Estimates, from a fitted model

compound | ML-estimated hardness [GPa]
Ce5AlIr6: 5.8
HoRh3Si: 6.0
La0.04Pr0.96N0.98: 11
Nb3Ge2: 9
Lu0.9Y0.1Al3: 2.4
SrGe6: 3.2
Zr0.7Ta0.3B2: 22
Li3CeAs2 [P-3m1]: 3.9
EuYCuS3: 2.3
YCo3NiP [P6/mmm]: 9
SiAu2O5: 7.1
Li4N60: 0.80
Zr11Si8: 11
CeRu2CN: 10
FeCo2Bi: 3.1
LaRe2Ge2: 6.2
Gd2HoNbO7: 8
V1.13Se0.2S1.8: 4.4
BRh: 14
VTaZrNbCr: 5.9
SmCo4Pt2: 4.4
NbMoCoWAg: 5.3
La0.79Ho2.21NbO7: 8
BaCu2SnS2O2: 3.4